Machine-learning estimates, not calculations

According to ML-estimated HSE06, S substituting for Si immediately neighbouring As occupying one C site in 4H-SiC has a binding energy associated with As_C(+1) + S_Si(0) → As_C–S_Si(+1) of 1.04 eV.
According to estimated HSE06, the Cl_N-O_N complex in hexagonal GaN has a complex binding energy for total charge +1 of 0.27 eV.
According to ML-HSE06, the Mn interstitial adjacent to the Mg-on-Hf substitution in monoclinic HfO2 has a reaction energy gain for Mg_Hf(-2) + Mn_i(+4) → Mg_Hf–Mn_i(+2) of 3.23 eV.